Machine-learning estimates for materials that may not exist

ML-r²SCAN predicts that Sr₂WO₅ (C2) (for T = 300 K) has a thermal diffusivity of the lattice of 1.60 mm²/s. ML-r2SCAN+U predicts that TbCrO₃ (Pnma) (for T = 300 K) has a thermal diffusivity of the lattice of 3.42 mm²/s. ML-r²SCAN gives Ba6ZrO8 (Fm-3m) (at 300 K) a thermal diffusivity of the lattice of 0.97 mm²/s. ML-r²SCAN gives Ba3HfZr15Pb12O47 (C2/m) (at 300 K) a thermal diffusivity of the lattice of 0.74 mm²/s. ML-r2SCAN+U gives Co₂Pt₃O₈ (C2/c) (for T = 300 K) a thermal diffusivity of the lattice of 6.9 mm²/s. ML-r²SCAN gives Lu₄ScZnSbO₁₁ (C2/c) (for T = 300 K) a thermal diffusivity of the lattice of 1.19 mm²/s. ML-r2SCAN+U gives BeMnSi₂O₆ (C2/c) (for T = 300 K) a thermal diffusivity of the lattice of 2.87 mm²/s. ML-r2SCAN+rVV10 predicts that K₆SiSn₂Se₁₂ (Pmc2₁) (for T = 300 K) has a thermal diffusivity of the lattice of 0.335 mm²/s. ML-r²SCAN gives PbZnP₂O₇ (P1̄) (for T = 300 K) a thermal diffusivity of the lattice of 0.55 mm²/s. ML-r2SCAN+U+rVV10 gives LuO₂ (R3̄m) (for T = 300 K) a thermal diffusivity of the lattice of 6.6 mm²/s. ML-r2SCAN+U predicts that NiCoW₂O₈ (P1) (for T = 300 K) has a thermal diffusivity of the lattice of 1.83 mm²/s. ML-r2SCAN+U gives CsV(HPO₃)₂ (I4̄2d) (for T = 300 K) a thermal diffusivity of the lattice of 0.93 mm²/s. ML-r2SCAN+rVV10 predicts that Na₄Si₃Hg₂Te₁₀ (R3m) (for T = 300 K) has a thermal diffusivity of the lattice of 0.280 mm²/s. ML-r2SCAN+rVV10 predicts that ZnGa₂I₈ (C2/m) (for T = 300 K) has a thermal diffusivity of the lattice of 0.365 mm²/s. ML-r2SCAN+U predicts that NaSbMo3O8 (P3m1) (at 300 K) has a thermal diffusivity of the lattice of 3.16 mm²/s. ML-r2SCAN+U gives Li₂ZnW₂O₈ (P1̄) (for T = 300 K) a thermal diffusivity of the lattice of 1.33 mm²/s.